At the ML-HSE06 level, Cu3BO6 [No. 148] shows a predicted electronic band gap of 1.56 eV.

At the ML-r2SCAN level, Ca2Pd3CuP4 [No. 115] shows a rigidity modulus of 35.0 GPa.